Learned estimates of DFT results for real and hypothetical materials

non-crystalline Zr12.7Si9.7Hf8.6Ba6.3O51.4N11.3; ML-r2SCAN+rVV10 (remark: a learned potential made the glass); formation energy per atom -3.08 eV per atom
amorphous copper-zirconium-silicon (61 at.% Cu, 20 at.% Zr and 19 at.% Si); ML-r²SCAN (remark: a learned potential made the glass); formation energy per atom -0.23 eV per atom
amorphous lutetium-strontium (51 at.% Lu and 49 at.% Sr); ML-r²SCAN (remark: a learned potential made the glass); formation energy per atom 0.15 eV per atom
non-crystalline germanium-arsenic-selenium (19 at.% Ge, 21 at.% As and 60 at.% Se); ML-r2SCAN+rVV10 (remark: a learned potential made the glass); formation energy per atom -0.12 eV per atom
non-crystalline germanium-tellurium-selenium-sulfur (19 at.% Ge, 10 at.% Te, 29 at.% Se and 42 at.% S); ML-r2SCAN+rVV10 (remark: a learned potential made the glass); formation energy per atom -0.10 eV per atom
non-crystalline germanium-antimony-tellurium (16 at.% Ge, 20 at.% Sb and 64 at.% Te); ML-r2SCAN+rVV10 (remark: a learned potential made the glass); formation energy per atom 0.04 eV per atom
amorphous Hf46Zr27Ti14Y13 oxide; ML-r2SCAN+rVV10 (remark: a learned potential made the glass); formation energy per atom -3.69 eV per atom
amorphous Mo81Ta10Zr9 oxide; ML-r2SCAN+rVV10 (remark: a learned potential made the glass); formation energy per atom -2.44 eV per atom
non-crystalline tantalum-phosphorus-nitrogen-hydrogen (13 at.% Ta, 6 at.% P, 25 at.% N and 56 at.% H, 1.727 g/cc); ML-r2SCAN+rVV10 (remark: a learned potential made the glass); formation energy per atom -0.60 eV per atom
non-crystalline Ta₂O₅-HfO₂-Al₂O₃ (39.2 mol% Ta₂O₅ and 14.6 mol% Al₂O₃, balance HfO₂); ML-r2SCAN+rVV10 (remark: a learned potential made the glass); formation energy per atom -3.25 eV per atom
amorphous Ta52Ti25W23 oxide; ML-r2SCAN+rVV10 (remark: a learned potential made the glass); formation energy per atom -2.88 eV per atom
non-crystalline B25.4Ge6.6Ta4.8O63.2; ML-r2SCAN+rVV10 (remark: a learned potential made the glass); formation energy per atom -2.44 eV per atom
amorphous iron-phosphorus (74 at.% Fe and 26 at.% P); ML-r²SCAN (remark: a learned potential made the glass); formation energy per atom -0.16 eV per atom
amorphous nickel-zirconium-phosphorus (72 at.% Ni, 6 at.% Zr and 22 at.% P); ML-r²SCAN (remark: a learned potential made the glass); formation energy per atom -0.42 eV per atom
amorphous iron-niobium-cobalt (65 at.% Fe, 20 at.% Nb and 15 at.% Co); ML-r²SCAN (remark: a learned potential made the glass); formation energy per atom 0.12 eV per atom
non-crystalline GeC:H (17 at.% Ge, 16 at.% C and 67 at.% H, 1.766 g/cc); ML-r2SCAN+rVV10 (remark: a learned potential made the glass); formation energy per atom -0.02 eV per atom
amorphous cobalt-iron-aluminum-boron (56 at.% Co, 35 at.% Fe, 4 at.% Al and 5 at.% B); ML-r²SCAN (remark: a learned potential made the glass); formation energy per atom 0.03 eV per atom
amorphous iron-yttrium-phosphorus (69 at.% Fe, 14 at.% Y and 17 at.% P); ML-r²SCAN (remark: a learned potential made the glass); formation energy per atom -0.21 eV per atom
non-crystalline antimony-selenium-sulfur (39 at.% Sb, 58 at.% Se and 3 at.% S); ML-r2SCAN+rVV10 (remark: a learned potential made the glass); formation energy per atom -0.18 eV per atom
amorphous vanadium-tungsten (59 at.% V and 41 at.% W); ML-r²SCAN (remark: a learned potential made the glass); formation energy per atom 0.23 eV per atom
non-crystalline Hf29.24Si3.32Ta0.66O66.78; ML-r2SCAN+rVV10 (remark: a learned potential made the glass); formation energy per atom -3.64 eV per atom
amorphous Co75Zr19W6; ML-r²SCAN (remark: a learned potential made the glass); formation energy per atom 0.03 eV per atom
non-crystalline Sn23.2Zn7Ga6.6O63.2; ML-r2SCAN+rVV10 (remark: a learned potential made the glass); formation energy per atom -1.76 eV per atom
non-crystalline Hf21.7Ti9.3Si2.3O66.7; ML-r2SCAN+rVV10 (remark: a learned potential made the glass); formation energy per atom -3.56 eV per atom
non-crystalline Si24Ga14.7O44.2N17.2; ML-r2SCAN+rVV10 (remark: a learned potential made the glass); formation energy per atom -2.06 eV per atom
non-crystalline aluminum-selenium (8 at.% Al and 92 at.% Se); ML-r²SCAN (remark: a learned potential made the glass); formation energy per atom -0.05 eV per atom
non-crystalline Hf22.7Ga9.2Sc3.5O64.5; ML-r2SCAN+rVV10 (remark: a learned potential made the glass); formation energy per atom -3.34 eV per atom
amorphous Zn58W18Ge16Si8 oxide; ML-r2SCAN+rVV10 (remark: a learned potential made the glass); formation energy per atom -1.93 eV per atom
non-crystalline Ti19.5Zr12.3Ta1.3O66.9; ML-r2SCAN+rVV10 (remark: a learned potential made the glass); formation energy per atom -3.43 eV per atom
non-crystalline molybdenum-lithium-nitrogen-hydrogen (58 at.% Mo, 8 at.% Li, 9 at.% N and 25 at.% H, 2.918 g/cc); ML-r2SCAN+rVV10 (remark: a learned potential made the glass); formation energy per atom 0.26 eV per atom
non-crystalline aluminum-nitrogen (37 at.% Al and 63 at.% N, 2.303 g/cc); ML-r2SCAN+rVV10 (remark: a learned potential made the glass); formation energy per atom -1.04 eV per atom
non-crystalline Al26.4B13.6O60; ML-r2SCAN+rVV10 (remark: a learned potential made the glass); formation energy per atom -2.97 eV per atom